Within ML-r2SCAN meta-GGA, Sc3NiIr2 (Cmmm) is found to have a plasma frequency of 4.6 eV.
Interstitial Sr in SrPdS2 (Cmcm) (in the growth that favours it most) was studied in ML-r2SCAN with HSE06 band edges (remark: further charges may be stable), where its formation energy with Fermi level in mid gap equals 2.4 eV.
Within ML-r2SCAN meta-GGA, DyNi2Si (Pnma) (remark: 4f levels left out) is found to have a predicted band gap of 0.0 eV.
Within ML-r2SCAN meta-GGA, dilute-limit Ga incorporation in tin (Sn) (P6_3/mmc) is found to have a heat of solution from its element of 0.3 eV.
amorphous Al0.8Cu0.2O1.4 in contact with ML MoSe2 was studied in ML-r2SCAN with hybrid band edges (remark: a learned potential made the glass; this method failed a lab check), where its electron barrier equals 1.4 eV.
Fr2K8SbP3 (P-4) (for T = 300 K) was studied in ML-r2SCAN+rVV10, where its isotopically pure lattice thermal conductivity equals 0.4 W/(m K).
The (10-1) surface of TlFe2S3 (P21/m) was studied in ML-r2SCAN meta-GGA, where its adsorption energy of O by r2SCAN equals 1.8 eV.
Within ML-r2SCAN+U, TiFe2SbMo2O12 (R3m) is found to have a mean electron mass of 6 electron masses.
Within ML-r2SCAN+rVV10, ordered Ba0.5Sr0.5Cu (P6_3mc) is found to have an energy of formation of 0.0 eV per atom.
the amorphous Al2O3/crystalline Ba3W interface, with 7 interfacial O atoms per nm² was studied in ML-r2SCAN meta-GGA (remark: a learned potential made the glass; this method failed a lab check), where its effective work function equals 3.1 eV.
the amorphous HfO2/crystalline W3Y interface was studied in ML-r2SCAN meta-GGA (remark: a learned potential made the glass), where its unrelaxed work of separation equals 3.7 J/m².
Within ML-HSE06 hybrid DFT, the (100) face of Lu2Zr2TiZn2SiO13 (P-1) (from the bulk band edges) is found to have an ionization potential of 7.7 eV.
Within ML-r2SCAN meta-GGA, Sr3BiO3 (P2_13) is found to have an electronic permittivity of 6.1.
Within ML-r2SCAN meta-GGA, the (011) surface of Zn2ZrSn2S8 (P212121) is found to have a surface energy of 0.4 J/m².
monolayer GeS on NiTe2 was studied in ML-r2SCAN+rVV10, where its unrelaxed work of separation equals 0.4 J/m².
Within ML-r2SCAN+rVV10 with HSE06 band edges, Ag (100) on an InGaZnO4 (11-20) substrate (remark: this method failed a lab check) is found to have an electron barrier of 0.4 eV.